Throughout this document, values are a machine-learned model's estimates of what the named functional would produce, not calculations or measurements. Some random noise has been added.

For reference, the estimated r2SCAN meta-GGA segregation energy per dopant atom for an extra W atom between lattice sites at an interface site in the ZrC/Si (111) stack (remark: an idealized interface) is -2.3 eV.
Next is amorphous AlLaO3 on Ge (100) with substitutional Te on the Ge site at the interface (remark: an idealized interface; a learned potential made the glass), where estimated r2SCAN meta-GGA puts the segregation energy per dopant atom at -1.1 eV.
We report the estimated r2SCAN meta-GGA interface segregation energy (lowest-energy interface site minus semiconductor bulk site) for substitutional As on the Si site in the interfacial region of YGa (relaxed from COD 2310244)/Si (111) (remark: an idealized interface) as -2.4 eV.
Estimated r2SCAN meta-GGA predicts the minimum segregation energy (interface minus semiconductor interior, at the most favourable site) for an interface between Nb and Si (100) containing one C atom in place of a host Si atom (remark: an idealized interface) to be -0.5 eV.
The table lists the estimated r2SCAN meta-GGA interface segregation energy (referenced to the dopant inside the semiconductor, negative if the best interface site attracts it) for one Sb atom in place of a host Si atom sitting between the YPb2 (relaxed from COD 1523371) film and the SiGe (110) surface (remark: an idealized interface) as about -1.2 eV.
Within the estimated r2SCAN meta-GGA approximation, the solute segregation energy (energy with the dopant at its preferred interface site less that with it in the semiconductor) for the Cr_i defect at the boundary between SiGe (100) and a film of Eu (remark: an idealized interface) takes the value -2.81 eV.
When Se occupying one Ge site where Ta meets Ge (100) (remark: an idealized interface) is treated with estimated r2SCAN meta-GGA, the dopant segregation energy is -2.2 eV.
With exchange and correlation described by estimated r2SCAN meta-GGA, the dopant segregation energy (positive if the dopant prefers the semiconductor interior to every interface site) for a single Cl interstitial at the interface of Rh2Ge (Co2Si type) on Si (100) (remark: an idealized interface) is -3.2 eV.
The dopant segregation energy (positive if the dopant prefers the semiconductor interior to every interface site) obtained with estimated r2SCAN meta-GGA for an interstitial Pt atom in the interfacial region of La/Si (100) (remark: an idealized interface) is -2.6 eV.
Using estimated r2SCAN meta-GGA, we find that the energy of segregation (dopant at the optimal interface site minus dopant in the semiconductor) for a substitutional Sb atom at the interface of Si (111) with an overlayer of WC (WC type) (remark: an idealized interface) is -0.24 eV.
In this work, the segregation energy (energy change on moving the dopant from inside the semiconductor to its most stable interface site) for S at a site normally held by Si at the junction of Cr3Si (A15) and Si (110) (remark: an idealized interface) at the estimated r2SCAN meta-GGA level is -2.4 eV.
The energy of segregation (dopant at the optimal interface site minus dopant in the semiconductor) for substitutional C on the Si site at the Si (100) face beneath a layer of amorphous Ta0.7Ga0.3O2.2 (remark: an idealized interface; a learned potential made the glass), according to estimated r2SCAN meta-GGA, is about -1.31 eV.
For the N interstitial at the interface that Si (110) forms with IrO2 (remark: an idealized interface), estimated r2SCAN meta-GGA gives the interface segregation energy as about -2.1 eV.
